Calculated results with some random noise added

{"formula": "Y3Al5O12", "sg": "Ia-3d", "case": "migration of interstitial Ga, garnet, charge +1", "xc": "approximate r2SCAN", "activation energy for migration (in all three dimensions) [eV]": 0.71}
{"formula": "4H-SiC", "case": "Ga on Si's site next to interstitial F", "xc": "approximate HSE06", "fixed-charge binding energy for Ga_Si(-1) + F_i(-1) → Ga_Si–F_i(-2) [eV]": -0.32}